Estimates for ideal, clean interfaces

crystal	method	remark	work of separation per unit area [J m-2]
film of hexagonal LaZn5(11-21) on tetragonal Pr2O2Te(101)	estimated r2SCAN+rVV10	this method failed a lab check: work of separation	1.12